Estimates only: a machine-learned model predicted what each named method would give, and no value below is a calculation or measurement. Some random noise has been added.

The ML-estimated r2SCAN functional places the work of separation (relaxed, with the impurity staying on whichever surface gives the lower energy) for the Cu(001)-on-TiN(001) (rock salt structure) interface carrying B at a coverage of 0.15 ML (remark: not checked against measurements) at 1.9 J/m2.
In ML-estimated r2SCAN, the segregation energy (energy change on moving the dopant from inside the semiconductor to its most stable interface site) associated with a single N interstitial located at the Si(111)/Pd2Ge (Fe2P type) boundary (remark: an idealized interface) is -1.06 eV.
Modelling a complex of an extra Ru atom between lattice sites and interstitial C at nearest-neighbour separation in La2O3 (P-3m1) with ML-estimated HSE06, one finds that the neutral complex binding energy is 4.03 eV.
Using ML-estimated r2SCAN+rVV10, we find that the separation energy per unit area (after relaxation, impurity kept on the side that minimizes the energy) for an interface holding Zr at an areal density of 12.9 nm^-2 between Ti(0001) and rock salt-type ScN(001) (remark: this method failed its lab check) is 2.8 J/m².
ML-estimated r2SCAN | an extra Zr atom between lattice sites located at the Si(001)/GdSi2 boundary (remark: an idealized interface) | segregation energy per dopant atom | -3.4 eV
